Estimates, from a fitted model

Columns: ML-estimated second-order elastic constant C44 [GPa]; ML-estimated highest phonon frequency [cm^-1]; ML-estimated Debye temperature [K]
Ta<sub>5</sub>W<sub>14</sub> is 126 219 350
Tl0.1Na0.9F (Fm-3m) is 24.0 288 390
Y<sub>3</sub>Co<sub>29</sub>Si<sub>4</sub>Br<sub>10</sub> is 39.6 417 300
W<sub>4</sub>O<sub>8.2</sub>N<sub>0.8</sub> is 83 901 410
Cu<sub>2.9492</sub>Al<sub>0.5453</sub>Ge<sub>0.3635</sub>Be<sub>0.142</sub> is 64 384 340
Al<sub>0.97</sub>La<sub>0.03</sub>N is 116 796 880
GdAsSe<sub>4</sub> is 19.1 291 200
Lu<sub>4.8</sub>Na<sub>1.2</sub>MoO<sub>12</sub> is 70 809 380
In4Si3 is 29.3 323 240
Dy<sub>2</sub>Zr<sub>2</sub>O<sub>7</sub> is 92 780 520
Cd<sub>3</sub>InSbAs<sub>2</sub> is 17.7 211 190
GdPd2Ag2 is 39.0 195 210
Cu<sub>2.9492</sub>Ga<sub>0.0273</sub>Al<sub>0.8815</sub>Be<sub>0.142</sub> is 82 383 350
GeO is 42.5 571 380
Cd<sub>0.5</sub>Hg<sub>0.5</sub>S is 13.5 310 180
B<sub>3</sub>FeN<sub>4</sub> is 139 1298 910
Ho0.05Pr0.95 is 15.0 131 150
SrTiF<sub>6</sub> (R-3m) is 22.5 641 350
Mn2Zn6Si5 is 61 408 430
BaRbF3 is 14.0 288 240
ordered K<sub>0.5</sub>Cs<sub>0.5</sub>Cl is 5.3 144 180
BaMgS<sub>1.98</sub>Cr<sub>0.02</sub>O<sub>8</sub> is 27.7 1263 420
LaI<sub>3</sub>O<sub>12</sub> is 20.8 885 280
FeP4S3 is 38.7 516 440